Approximate values: calculated results with some random noise added.

If you need the binding energy of the complex for C_O[2−] + C_O[2−] ⇌ (C_O-C_O)[4−] (positive if bound) for a carbon-on-oxygen substitution neighboring a carbon-on-oxygen substitution (C_O–C_O) in ordered Hf₀.₅Zr₀.₅O₂ (Pc, compositionally ordered alloy) (remark: a level of C_O–C_O may be missing), approximate PBE0 gives -0.65 eV.
In this work, the band offset shift (Al₀.₂₅Ga₀.₇₅N − GaN) for In in place of Al or Ga at the interface of Al0.25Ga0.75N on GaN(0001) (0.71×10¹⁴ per cm²) at the approximate r²SCAN level is 0.0 eV.
With the approximate HSE functional, the (0/1+) donor level below the conduction band for a germanium–silicon divacancy (V_Ge–V_Si) in zinc-blende Si₀.₅Ge₀.₅ (compositionally ordered alloy) (remark: v_Ge–v_Si(0) can rearrange into a lower defect; v_Ge–v_Si can rearrange into a lower defect) works out to about 1.0 eV.
At the approximate r²SCAN level, the metastable (1−/0) acceptor level above the valence band for Ga on Hf's site next to Y on Zr's site in HfZrO4 (Pc, an ordered alloy) is 1.12 eV.
Modelling the AlAsP (P fraction 0.875)/InGaAs (In fraction 0.1875) heterojunction, pseudomorphic on GaAs(001) with approximate HSE06 + SOC, one finds that the valence-band edge of AlAs₀.₁₂₅P₀.₈₇₅ above that of In₀.₁₈₇₅Ga₀.₈₁₂₅As is -1.0 eV.
What does approximate r²SCAN give for the ΔEm for 3D migration of vanadium migration by the interstitial mechanism in GaSb (F-43m, zinc-blende, charge +2, unpaired electrons: 3)? 1.36 eV.
The approximate r²SCAN data give the ΔEm for 3D migration for O migration by the vacancy mechanism in BN (F-43m, zinc-blende, on N's site, paired with a vacancy of N, charge +2) (remark: The guest and the vacancy have formal charges of one sign, so they may repel, and be kept together only by the definition) as 6.86 eV.
For a SrMg₂Bi₂(101̄1)/SiGe(110) junction, the approximate r²SCAN+rVV10 with HSE06 band edges conduction-band edge of SrMg₂Bi₂ above that of SiGe is about -0.2 eV.
[approximate r²SCAN] The diffusional activation energy for Ge migration by the vacancy mechanism in Ta (Im-3m, bcc, on Ta's site, paired with a vacancy of Ta) is 3.59 eV.
